Rough figures, taken from calculations and perturbed at random

monoclinic ZrO2, F substituting for O paired with an O vacancy | approximate HSE06 | +1/0 level relative to the VBM: 4.76 eV
Hf0.5Zr0.5O2 in hafnia's polar orthorhombic form, with Hf and Zr in alternate (001) planes, Ti on Hf's site next to Y on Hf's site | approximate HSE06 | binding energy associated with Ti_Hf(-1) + Y_Hf(-1) → Ti_Hf–Y_Hf(-2): -0.03 eV
monoclinic HfO2 [P21/c], interstitial H beside a W atom occupying a Hf site | approximate HSE06 | ε(+1/0) referenced to the valence band edge: 3.31 eV
wurtzite AlN, As_N substitution | approximate HSE06 (remark: As_N can rearrange into a lower defect; at or just beyond a band edge in HSE06) | 0/-1 charge-state transition energy above the VBM: 5.31 eV